Read every value below as a machine-learned estimate of what the stated method would give, not as a calculation or measurement. Some random noise has been added.

Result for an interstitial Mo atom at the buried interface of V3Rh (relaxed from COD 1538188)-covered Ge(111) (remark: an idealized interface), ML-r2SCAN level, segregation energy per atom (most stable interface position minus a position inside the semiconductor): -3.6 eV.
Note on a single Sn atom replacing Ge at the buried interface of Mo3Si-covered Ge(110) (remark: an idealized interface): interface segregation energy with ML-r2SCAN is about -0.2 eV.
Result for the Ni2Ge/Ge(001) interface with Ni at an interstitial site (remark: an idealized interface), ML-r2SCAN level, dopant segregation energy (positive if the dopant prefers the semiconductor interior to every interface site): -1.7 eV.
The ML-r2SCAN minimum segregation energy (interface minus semiconductor interior, at the most favourable site) for Te on a host lattice site located at the Si(111)/Al boundary (remark: an idealized interface) is -1.4 eV.
Based on ML-r2SCAN, the interface segregation energy (lowest-energy interface site minus semiconductor bulk site) for one Fe atom in an interstitial position at the interface of Zn on Si(111) (remark: an idealized interface) is estimated at -2.1 eV.
The short answer is that the ML-r2SCAN energy of segregation (dopant at the optimal interface site minus dopant in the semiconductor) for Se at a site normally held by Si at the interface that Si(110) forms with Zr5Ge3 (remark: an idealized interface) is -2.3 eV.
Evaluating the best-site segregation energy (interface minus semiconductor interior) for ScAl3 on Si(110) with a single F interstitial at the interface (remark: an idealized interface) with ML-r2SCAN gives -2.1 eV.
